At the ML-r2SCAN level, Sn2Fe5Ga8ZrY2 (space group P21/m) shows a ρ(300 K) of 80 uOhm cm.